Compound	Symmetry	System	Functional	Result
KNaPbO2	P1	-	ML-DFT-HSE06	estimated smallest direct band-gap energy Eg,dir 3.03 eV
BiTa3O9	P2	-	ML-DFT-r2SCAN	stiffness coefficient c13 88 GPa
tetragonal cadmium antimonide CdSb2	No. 98	V_Sb^0, under antimony-rich conditions	ML-r2SCAN+rVV10	unrelaxed defect formation energy 2.17 eV
C14H16N2OPd	P-1	-	ML-r2SCAN+rVV10	cohesive energy Ec 4.89 eV/atom
hexagonal intermetallic Pt4Fe3	No. 191	-	ML-DFT-r2SCAN	reflectance at 633 nm 62.7 %
Y3Ho3In2O12	Cmc21	-	ML-DFT-r2SCAN	abs(dh) 0.77 pC/N
orthorhombic YBO2S	No. 36	-	ML-DFT-r2SCAN	largest gap in the vibrational density of states (VDOS) 258 cm⁻¹
MgZr2V2O10	P1	-	ML-r2SCAN+U	energetic preference for ferromagnetism over the lowest-lying alternative ordering -1 meV per magnetic atom
rhombohedral intermetallic Ba6RhPt	No. 148	-	ML-DFT-r2SCAN	universal elastic anisotropy index 0.33
monoclinic NaPbBO3	No. 14	-	ML-DFT-r2SCAN	cv at 298 K 0.371 J g⁻¹ K⁻¹
tetragonal Hf12Sn2RuO28(AsO4)	No. 121	-	ML-DFT-r2SCAN	energetic preference for ferromagnetism over the lowest-lying alternative ordering 0 meV per magnetic atom
La6BiAs3P2	C2/m	-	ML-r2SCAN+rVV10	mass density 6.16 g cm⁻³